YGe$_3$(010)/TmAu(110), coincidence cell 3 was studied in ML-r2SCAN+rVV10 (remark: this method failed a lab check), where its work of separation equals 2.7 J/m².
Within ML-r2SCAN and r2SCAN+rVV10, KBS$_3$ (space group No. 14) is found to have an electronic permittivity of 3.8.
CuZn(110) on SnO2-ended BaSnO3(001) (cubic perovskite structure) was studied in ML-r2SCAN+rVV10 with HSE06 band edges, where its electron barrier equals 0.0 eV.
Within ML-DFT-r2SCAN, LuNbO4 (space group C2/m) (at 300 K) is found to have an isotopically pure lattice thermal conductivity of 6 W/(m K).
NaPtAsS$_2$ (space group No. 4) was studied in ML-DFT-r2SCAN, where its energy of formation equals -0.7 eV/atom.
Within ML-DFT-HSE06, C$_{24}$H$_{18}$N$_6$O$_2$ (space group No. 3) is found to have a predicted band gap of 3.4 eV.
Ni5AlSe2 (space group I4/mmm) was studied in ML-DFT-HSE06, where its predicted band gap equals 0.0 eV.
Pd$_3$Si (space group No. 221) was studied in ML-DFT-r2SCAN, where its shear modulus equals 64 GPa.